Machine-learning estimates, not calculations

ML-r2SCAN+rVV10 run on orthorhombic PtGe(001) on a cubic LuS(100) substrate finished: work of separation = 1.94 J/m²
ML-r2SCAN+rVV10 run on rhombohedral MnTiO3(0001) on a rocksaline MgMoN2(0001) substrate finished: work of separation = 2.91 J/m²
ML-r2SCAN+rVV10 run on R-3c TeO3(01-12) on Pca21 ZrO2(110) finished: work of separation = 1.75 J/m²
ML-r2SCAN+rVV10 run on orthorhombic Ru5Si3(010) on a cubic YH2(111) substrate finished: work of separation = 2.58 J/m²
ML-r2SCAN+rVV10 run on monoclinic ZrO2(11-1) on a monoclinic HgCdO2(100) substrate finished: work of separation = 1.37 J/m²
ML-r2SCAN+rVV10 run on β-PbF2(110) on a zinc-blende ZnTe(100) substrate finished: work of separation = 0.61 J/m²
ML-r2SCAN+rVV10 run on orthorhombic SiSe2(100) on a rhombohedral RbLuO2(0001) substrate finished: work of separation = 0.17 J/m²
ML-r2SCAN+rVV10 run on orthorhombic Cu2SnTe3(101) on an orthorhombic SrZnO2(001) substrate (remark: this method failed a lab check: work of separation) finished: work of separation = 0.81 J/m²
ML-r2SCAN+rVV10 run on cubic CoSi(100) on a hexagonal Be(10-11) substrate finished: work of separation = 3.12 J/m²
ML-r2SCAN+rVV10 run on orthorhombic W2C(010) on a cubic HfRu(111) substrate finished: work of separation = 5.06 J/m²
ML-r2SCAN+rVV10 run on TiO2(100) (P42/mnm) on a cubic Ge(100) substrate finished: work of separation = 0.8 J/m²
ML-r2SCAN+rVV10 run on I4/mmm ZrH2(101) on P2/c GdTaO4(010) (remark: this method failed a lab check: work of separation) finished: work of separation = 1.22 J/m²
ML-r2SCAN+rVV10 run on tetragonal BaNb4O6(001) on a hexagonal CdSe(10-10) substrate (remark: this method failed a lab check: work of separation) finished: work of separation = 0.68 J/m²
ML-r2SCAN+rVV10 run on cubic LaH2(111) on an orthorhombic TlI(010) substrate (remark: this method failed a lab check: work of separation) finished: work of separation = 0.56 J/m²
ML-r2SCAN+rVV10 run on cubic Sc3InN(111) on a rhombohedral PtTe(0001) substrate finished: work of separation = 1.84 J/m²
ML-r2SCAN+rVV10 run on tetragonal ZrH2(101) on a rock-salt InTe(100) substrate finished: work of separation = 1.03 J/m²